Surrogate-model predictions for possibly hypothetical materials (not first-principles results):

ML-r2SCAN meta-GGA predicts that amorphous SiO₂/HfO₂ with a mixed-oxide dipole layer (50% Mg, 50% Ti, 10.9×10¹⁴ cations/cm²) (remark: a learned potential made the glass; this method failed a lab check; the HfO2 is largely crystalline) has a threshold shift of -0.180 V.
ML-r2SCAN meta-GGA gives a-SiO₂/BO_x/a-HfO₂ (remark: a learned potential made the glass; this method failed a lab check; the HfO2 is largely crystalline) a threshold shift of -0.140 V.